Estimated by a model fitted to DFT

Calculations on Fm-3m LiBr(100) with a P-6m2 WC(11-20) overlayer with estimated r2SCAN+rVV10 (remark: this method failed a lab check: work of separation) yield an interfacial work of separation of 0.68 J/m^2. With estimated r2SCAN+rVV10, we obtain for P4/mmm TiAl(001) on P63/mmc Ta3AlC2(0001) an interfacial work of separation of 5.33 J/m^2. With estimated r2SCAN+rVV10, we obtain for Pm-3m ThRh3(100) on R-3m Ba2NF(10-14) (remark: this method failed a lab check: work of separation) an interfacial work of separation of 2.34 J/m^2. Calculations on Fd-3m LaRh₂(111) with an Im-3m Mo(110) overlayer with estimated r2SCAN+rVV10 yield an interfacial work of separation of 3.2 J/m^2. Calculations on P63/mmc PtSb(10-10) on Cmcm ZrSi2(021) with estimated r2SCAN+rVV10 yield an interfacial work of separation of 1.78 J/m^2. Calculations on Fm-3m ZrN(100) with a P6₃/mmc TiSe(10-10) overlayer with estimated r2SCAN+rVV10 yield an interfacial work of separation of 0.93 J/m^2. Calculations on I4/mcm W₂B(001) with a P4/mmm CoPt(001) overlayer with estimated r2SCAN+rVV10 yield an interfacial work of separation of 6.24 J/m^2. Calculations on Fm-3m RbF(100) with a Fm-3m NiSi₂(111) overlayer with estimated r2SCAN+rVV10 (remark: this method failed a lab check: work of separation) yield an interfacial work of separation of 0.39 J/m^2. Calculations on F-43m CdS(111)A with a P6₃22 Ni₃N(0001) overlayer with estimated r2SCAN+rVV10 (remark: this method failed a lab check: work of separation) yield an interfacial work of separation of 1.86 J/m^2. With estimated r2SCAN+rVV10, we obtain for Fm-3m Co(110) with a P-3m1 Ni₂In₃(01-11) overlayer an interfacial work of separation of 2.7 J/m^2. With estimated r2SCAN+rVV10, we obtain for P-3m1 Ni₂In₃(10-10) with a Pm-3m HoTl(110) overlayer an interfacial work of separation of 2.27 J/m^2. With estimated r2SCAN+rVV10, we obtain for P63mc MgTe(10-10) on P-3m1 MgBr2(0001) an interfacial work of separation of 0.14 J/m^2. With estimated r2SCAN+rVV10, we obtain for F-43m AlAs(111)B with a R-3m Th₃N₄(0001) overlayer an interfacial work of separation of 1.55 J/m^2. With estimated r2SCAN+rVV10, we obtain for Pm-3m SrTiO₃(100) with a P6₃/mmc Ti₂AlC(0001) overlayer (remark: this method failed a lab check: work of separation) an interfacial work of separation of 3.25 J/m^2. Calculations on P6₃/mmc Dy(10-10) with a P-62m Pd₂Si(11-21) overlayer with estimated r2SCAN+rVV10 yield an interfacial work of separation of 3.15 J/m^2. Calculations on I4/mmm Pt₂Si(112) with an Im-3m Na(100) overlayer with estimated r2SCAN+rVV10 yield an interfacial work of separation of 1.95 J/m^2. With estimated r2SCAN+rVV10, we obtain for I4₁/a CaMoO₄(001) with a Pa-3 CuS₂(100) overlayer (remark: this method failed a lab check: work of separation) an interfacial work of separation of 0.29 J/m^2. Calculations on R-3m PdCoO₂(0001) with a Pnma IrGe(001) overlayer with estimated r2SCAN+rVV10 yield an interfacial work of separation of 4.01 J/m^2. Calculations on P6/mmm AlB2(10-12) on I4/mmm Ba2SnO4(001) with estimated r2SCAN+rVV10 (remark: this method failed a lab check: work of separation) yield an interfacial work of separation of 1.57 J/m^2. Calculations on P3₁21 IrGe₄(0001) with a P4/mmm MnIr(101) overlayer with estimated r2SCAN+rVV10 yield an interfacial work of separation of 3.02 J/m^2. With estimated r2SCAN+rVV10, we obtain for Pnma LaYO3(001) on Pnma LaLuO3(100) an interfacial work of separation of 2.47 J/m^2. With estimated r2SCAN+rVV10, we obtain for Fm-3m ScSb(100) with a Cmcm TaB(111) overlayer an interfacial work of separation of 2.05 J/m^2. Calculations on I4/mmm Rb₂HgO₂(101) with an Im-3m Ta(100) overlayer with estimated r2SCAN+rVV10 (remark: this method failed a lab check: work of separation) yield an interfacial work of separation of 2.14 J/m^2. With estimated r2SCAN+rVV10, we obtain for Pnma TlAgTe(100) with a R-3c Al₂O₃(01-12) overlayer an interfacial work of separation of 0.53 J/m^2.